Estimated by a model fitted to DFT

P63/mmc Ti2GaC(0001) on I-42d CuAlS2(103); surrogate r2SCAN+rVV10 (remark: this method failed a lab check: work of separation); work per unit area to separate the interface into two free surfaces 3.08 J/m^2
Ba (110)/HfC (001) stack; surrogate r2SCAN+rVV10 (remark: this method has passed no lab check, and failed one on pairs that react); reversible work per unit area to separate the interface into two free surfaces 1.26 J/m^2
rhombohedral RbHoSe$_2$ (10$\bar{1}$1) covered by cubic Cu (111); surrogate r2SCAN+rVV10 (remark: this method failed a lab check: work of separation); work per unit area to separate the interface into two free surfaces 0.79 J/m^2
cubic ZnSe (100) covered by hexagonal MgMoN$_2$ (10$\bar{1}$2); surrogate r2SCAN+rVV10; work per unit area to separate the interface into two free surfaces 1.05 J/m^2
TiSi$_2$ (021) (Cmcm) covered by cubic Nb (110); surrogate r2SCAN+rVV10; work per unit area to separate the interface into two free surfaces 3.84 J/m^2
monoclinic BaBiO$_3$ (010) covered by orthorhombic Pt$_2$Ge$_3$ (100); surrogate r2SCAN+rVV10 (remark: this method failed a lab check: work of separation); work per unit area to separate the interface into two free surfaces 1.89 J/m^2
trigonal Se (10$\bar{1}$0) covered by orthorhombic SrCO$_3$ (001); surrogate r2SCAN+rVV10; work per unit area to separate the interface into two free surfaces 0.33 J/m^2
cubic Th$_3$P$_4$ (110) covered by cubic Ni$_3$Si (100); surrogate r2SCAN+rVV10 (remark: this method failed a lab check: work of separation); work per unit area to separate the interface into two free surfaces 3.57 J/m^2
P-3m1 La2O2S(01-11) on Pnma LaBO3(100); surrogate r2SCAN+rVV10; work per unit area to separate the interface into two free surfaces 0.91 J/m^2
P4mm PbTiO3(100) on R-3m Ba2NF(10-14); surrogate r2SCAN+rVV10; work per unit area to separate the interface into two free surfaces 3.04 J/m^2
P-3m1 PdTe2(0001) on Cmcm TiSi2(001); surrogate r2SCAN+rVV10; work per unit area to separate the interface into two free surfaces 1.16 J/m^2
hexagonal Co (0001) covered by cubic Cu (110); surrogate r2SCAN+rVV10; work per unit area to separate the interface into two free surfaces 3.16 J/m^2